Neural-network predictions for real and hypothetical materials:

PaAl2Tl in Fm-3m, (100) surface by ML-r2SCAN -> work function 3.88 eV
tetragonal MnCo4Al5 in P4/m, (310) face by ML-r2SCAN -> work function 4.59 eV
orthorhombic MgSbPtRh8Au5 in Immm, (112) face by ML-r2SCAN -> work function 4.89 eV
tetragonal Nb2N3 in P-4m2, (001) face by ML-r2SCAN -> work function 5.48 eV
cubic V2NbOs in Fm-3m, (331) face by ML-r2SCAN -> work function 4.15 eV
monoclinic Zr2FeAs in P2_1/m, (10-2) face by ML-r2SCAN -> work function 3.62 eV
Nb2Ga3Bi3O9 in P-62m, (0001) surface by ML-r2SCAN -> work function 3.83 eV
Mg9Zn3Co4Cu2 in P-3m1, (10-10) surface by ML-r2SCAN -> work function 3.61 eV